Estimated by a model fitted to DFT

titanium disilicide (021) [Cmcm]/cubic PdCu3 (100) interface / ML-estimated r2SCAN+rVV10 / ideal work of separation (W_sep): 3.4 J m⁻²
cubic TmTl (111)/orthorhombic IrGe (001) interface / ML-estimated r2SCAN+rVV10 / ideal work of separation (W_sep): 2.9 J m⁻²
Fm-3m TiN(100) on Pm-3m Ti3AlC(100) / ML-estimated r2SCAN+rVV10 / ideal work of separation (W_sep): 4.4 J m⁻²
cubic Ti3AlC (100)/rhombohedral Ba2NF (10-14) interface / ML-estimated r2SCAN+rVV10 (remark: this method failed a lab check: work of separation) / ideal work of separation (W_sep): 1.9 J m⁻²
monoclinic Cu2SiSe3 (010)/rhombohedral sodium yttrium sulfide (10-14) interface / ML-estimated r2SCAN+rVV10 / ideal work of separation (W_sep): 0.6 J m⁻²
rhombohedral NaTmS2 (0001)/hexagonal Sr3GaN3 (0001) interface / ML-estimated r2SCAN+rVV10 / ideal work of separation (W_sep): 0.7 J m⁻²
tungsten (110) [Im-3m]/hexagonal rhenium (10-11) interface / ML-estimated r2SCAN+rVV10 / ideal work of separation (W_sep): 6.3 J m⁻²
trigonal Hf2N2S (01-11)/tetragonal Cu2CdGeTe4 (110) interface / ML-estimated r2SCAN+rVV10 / ideal work of separation (W_sep): 0.7 J m⁻²
hexagonal praseodymium (0001)/trigonal Sb2Te (0001) interface / ML-estimated r2SCAN+rVV10 / ideal work of separation (W_sep): 1.8 J m⁻²
Pm-3m YB6(111) on Pm-3m RuAl(100) / ML-estimated r2SCAN+rVV10 / ideal work of separation (W_sep): 4.3 J m⁻²
rhombohedral PdCoO2 (0001)/rhombohedral calcium stannate (01-12) interface / ML-estimated r2SCAN+rVV10 (remark: this method failed a lab check: work of separation) / ideal work of separation (W_sep): 2.2 J m⁻²
orthorhombic strontium carbonate (001)/monoclinic nickel phosphorus trisulfide (001) interface / ML-estimated r2SCAN+rVV10 / ideal work of separation (W_sep): 0.4 J m⁻²
hexagonal nickel antimonide (10-11)/tetragonal ditantalum boride (001) interface / ML-estimated r2SCAN+rVV10 / ideal work of separation (W_sep): 3.7 J m⁻²
tetragonal iron platinum (100)/orthorhombic bismuth trifluoride (101) interface / ML-estimated r2SCAN+rVV10 (remark: this method failed a lab check: work of separation) / ideal work of separation (W_sep): 1.1 J m⁻²
cubic trimolybdenum silicide (100)/cubic YPd3 (111) interface / ML-estimated r2SCAN+rVV10 / ideal work of separation (W_sep): 3.4 J m⁻²
trigonal palladium ditelluride (0001)/cubic calcium selenide (100) interface / ML-estimated r2SCAN+rVV10 (remark: this method failed a lab check: work of separation) / ideal work of separation (W_sep): 0.4 J m⁻²